Estimates, from a fitted model

For each compound: ML-estimated formation energy [eV/at.]; ML-estimated melting point T_m [kelvin]; ML-estimated tensile modulus [gigapascals]; ML-estimated hardness [GPa]
Ge3MnO7 -2.0 1451 175 8.9
GdSc -0.12 1533 66 0.84
CoO8Si2Sm2 -3.2 1835 159 9.4
Ga7S10 -1.1 1387 64 4.69
BeCl7Nb -1.5 463 18.1 1.48
Cl6GdLi2Rb -2.4 857 29.5 1.02
AlNi2Sn -0.42 1508 130 3.81
Br3Lu -2.1 1227 24.0 0.72